| formula | space group | method | absorption of a small sphere in water (400 to 700 nm) [μm²/μm³] |
|---|---|---|---|
| La-Mg-Pd compound La<sub>3</sub>Mg<sub>4</sub>Pd<sub>4</sub> | Immm, no. 71 | ML-DFT (r2SCAN) | 23.6 |
| Sr-Pd-Mg-Ga compound Sr<sub>2</sub>PdMg<sub>3</sub>Ga<sub>4</sub> | C2/m, no. 12 | ML-DFT (r2SCAN) | 22.7 |